Output of a DFT surrogate (not calculations)

We ran ML-r2SCAN with HSE06 band edges on ScGa2 on AlN(000-1) (remark: this method failed a lab check) and found that its n-type Schottky barrier height is 2.04 eV. We ran ML-r2SCAN with HSE06 band edges on the GaP (001)–Ag3In interface (remark: this method failed a lab check) and found that its n-type Schottky barrier height is 1.42 eV. When the 3C-SiC (001)–Co interface is calculated with ML-r2SCAN with HSE06 band edges (remark: this method failed a lab check), the n-type Schottky barrier height is 0.58 eV. We ran ML-r2SCAN with HSE06 band edges on the 3C-SiC (001)–Mo3P interface (remark: this method failed a lab check) and found that its n-type Schottky barrier height is 0.50 eV. When the H-terminated diamond (001)–PtAl2 interface is calculated with ML-r2SCAN with HSE06 band edges (remark: this method failed a lab check), the n-type Schottky barrier height is 4.85 eV. We ran ML-r2SCAN with HSE06 band edges on the AlP (001)–HfZn2 interface (remark: this method failed a lab check) and found that its n-type Schottky barrier height is 0.53 eV. When the 3C-SiC (001)–YCu2 interface is calculated with ML-r2SCAN with HSE06 band edges (remark: this method failed a lab check), the n-type Schottky barrier height is 0.48 eV. We ran ML-r2SCAN with HSE06 band edges on MoNi4 on 4H-SiC(000-1) (remark: this method failed a lab check) and found that its n-type Schottky barrier height is 1.32 eV. When Pt5Ga3 on diamond(110) is calculated with ML-r2SCAN with HSE06 band edges (remark: this method failed a lab check), the n-type Schottky barrier height is 4.24 eV. When the AlGaN2 (10-10)–Ta2Si interface is calculated with ML-r2SCAN with HSE06 band edges (remark: this method failed a lab check), the n-type Schottky barrier height is 1.55 eV. We ran ML-r2SCAN with HSE06 band edges on the β-Ga2O3 (-201)–Au2Pb interface (remark: this method failed a lab check) and found that its n-type Schottky barrier height is 0.75 eV. We ran ML-r2SCAN with HSE06 band edges on Hf2Au on AlGaN2(10-10) (remark: this method failed a lab check) and found that its n-type Schottky barrier height is 1.39 eV. When Y3Si5 on GaN(10-10) is calculated with ML-r2SCAN with HSE06 band edges (remark: this method failed a lab check), the n-type Schottky barrier height is 0.70 eV. We ran ML-r2SCAN with HSE06 band edges on Rh on β-Ga2O3(-201) (remark: this method failed a lab check) and found that its n-type Schottky barrier height is 1.07 eV. When the H-terminated diamond (111)–CaSi interface is calculated with ML-r2SCAN with HSE06 band edges (remark: this method failed a lab check), the n-type Schottky barrier height is 3.37 eV. When the Si (111)–ErPt3 interface is calculated with ML-r2SCAN with HSE06 band edges (remark: this method failed a lab check; 4f levels left out), the n-type Schottky barrier height is 0.66 eV.